According to ML-r2SCAN+rVV10, amorphous P0.92Pb0.08O2.38 (remark: a learned potential made the glass) has a Young's modulus of 50.4 GPa.
According to ML-r2SCAN with HSE06 band edges, the interface between NiAs2 and N-terminated diamond(111) (remark: this method failed a lab check) has an electron barrier of 0.95 eV.
According to ML-r2SCAN+rVV10 with HSE06 band edges, rhombohedral Cs2O(0001) on cubic Si(111), fit 2 has a valence offset (film less substrate) of -0.02 eV.
According to ML-HSE, a missing strontium atom in Sr3ZrSe5 [C2/c] (remark: further charges may be stable) has a transition level above valence band (+1/0) of 0.32 eV.
According to ML-r²SCAN, Ba20Ga3Bi8Au10 [P3m1] has a shear modulus of 14.3 GPa.
According to ML-r²SCAN, Co3Sc/a-ZrO2 (remark: a learned potential made the glass; this method failed a lab check) has an effective work function of 3.79 eV.
At the ML-RPBE level, a (210)-oriented Bi2Cu2O5 surface [Pbcm] shows an adsorption energy of O by RPBE of 2.55 eV.
At the ML-G0W0 with spin-orbit coupling level, Na4CaBi2 [P21/m] shows an estimated band gap of 0.55 eV.
According to ML-r²SCAN, a (11-23)-oriented Na4Li2SiSn2O9 surface [R-3m] has an ionization energy of 4.70 eV.
According to ML-r2SCAN with HSE06's shift, amorphous Al0.6Si0.33Sr0.07O1.63 (remark: a learned potential made the glass; this method failed a lab check) has an estimated Tauc gap of 6.06 eV.
At the ML-HSE06 with spin–orbit coupling level, the AlP0.5625As0.4375/Ga0.625In0.375P interface, (110) orientation, at the in-plane lattice constant of Hg0.4375Mg0.5625S (remark: this method failed a lab check) shows an electron barrier from the first layer into the second of 0.08 eV.
At the ML model of the study of a defect (r2SCAN, against HSE06's band edges) level, gallium on the bismuth site in Ba2ErBiO6 [C2/m] (remark: further charges may be stable) shows a defect's formation energy in mid-gap, under the growth that favours it of 1.32 eV.
According to ML-r²SCAN, MgHg2Se3 [Imm2] has a static dielectric constant of 16.2.
At the ML-r²SCAN level, amorphous Si0.9Lu0.1O1.95 (remark: a learned potential made the glass) shows a static dielectric constant of 4.61.
At the ML-r²SCAN level, a (001)-oriented Y4Pb2As surface [I4/mmm] shows a surface energy of 0.61 J/m2.
According to ML-r2SCAN+rVV10 with HSE06 band edges, monoclinic AlNbO4(20-1) on orthorhombic SrCaSn(001) has a valence offset (film less substrate) of -4.43 eV.
According to ML-r²SCAN, As in Ta at 400 K has a free energy of segregation to grain boundaries of -1.41 eV.
According to ML-DD-RSH-CAM with spin-orbit coupling, La3Sc5O12 [Ia-3d] has an estimated band gap of 6.76 eV.
At the ML-r2SCAN+U level, KMgUCl6 [P-31c] shows a mean electron effective mass of 12.5 m_e.
According to ML-r2SCAN with HSE06 band edges, Ho on Hg's site in Ag2HgGeS4 [Pc] (remark: further charges may be stable; 4f levels left out) has a transition level above valence band (+1/0) of 1.53 eV.
According to ML-r²SCAN, a (111)-oriented ScAl3Cu2Ni6Au4 surface [P2/m] has a work function of 4.54 eV.
At the ML-r²SCAN level, MgRhIrAl [F-43m] shows a formation energy of -0.82 eV/atom.
At the ML-r²SCAN level, ThBe2Cu4Pt6 [P-3m1] shows a shear modulus of 67 GPa.
According to ML-HSE, PdGeTeO6 [P312] has an electronic permittivity of 4.37.